Estimates, from a fitted model

Columns: ML-estimated band gap [eV]; ML-estimated modulus of rigidity [GPa]; ML-estimated Young's modulus E [GPa]; ML-estimated high-frequency dielectric constant; ML-estimated bulk modulus B [GPa]
DySb0.8N0.2O4 (I41/amd) = 4.2 58 150 3.6 151
Rb0.96K0.04I = 5.8 5.1 12.9 2.6 11.3
antimony sulfochloride (SbSCl) = 2.3 13.0 31.6 7.5 24.3
Ba(AlSe2)2 = 4.2 18.7 46.4 4.8 31.9
Li0.8DyAg0.2Se2 = 2.1 26.1 65 6.3 49.9
Ba2SiTe2Se1.85O0.15 = 2.0 14.2 36.1 5.8 29.2
AgHS = 2.6 9.5 25.1 5.3 26.3
Na2Cd3S4 = 2.7 16.4 43.3 4.7 38.2
Al5CsTe12Zn4 = 2.4 16.0 40.8 6.5 26.3
AlKP2Se8 = 2.3 8.7 22.2 5.3 17.2
Ge2K2O7Pb2 = 3.8 20.9 53 3.5 40.9
NbO4V = 1.5 82 217 5.9 181
AsBa2NO3 = 3.6 28.7 73 3.7 64
Cu1.8Bi0.2O (Pn-3m) = 2.2 12.8 32.7 7.3 99
Cd6Mn1.5As4Cl6 = 1.9 15.8 41.1 5.9 37.8
Ge0.7Sn0.3Se = 1.0 16.7 40.7 15 35.2
AgPrSe4Si = 2.2 21.1 54 7.5 44.1
ScCo(BiO3)2 = 1.8 51 129 5.7 95
Sn0.7Cd0.3S = 1.4 19.3 48.0 11 39.8
K2AgBiBr3.34I2.66 = 2.1 7.6 19.9 4.8 19.9
FeTeRhO6 = 1.7 91 238 6.0 199
Sn0.15Tl3Pb0.85Br5 = 2.7 7.9 20.6 5.5 17.9
I6STl2 = 1.7 7.2 18.6 7.2 15.8
AsO8RbSe2 = 4.3 19.5 49.2 3.1 29.9
CeFO (P4/nmm) = 3.1 53 139 3.4 114
AgAlGeS4 = 3.1 20.2 53 5.4 41.9
Zn0.8Mn0.2S (F-43m) = 3.5 28.6 76 5.3 73
In0.5Al0.12Ga0.38As = 1.0 35.0 86 11 67
B1.95Al0.05Pb2S5 = 2.2 16.5 41.6 7.1 32.1
Ag3Bi9Cs4S17 = 1.0 17.7 44.8 10 37.3
Mg0.1Zn0.9Bi2O6 = 1.7 57 149 6.0 148
NaGaSe2 = 2.9 14.1 36.8 5.4 30.9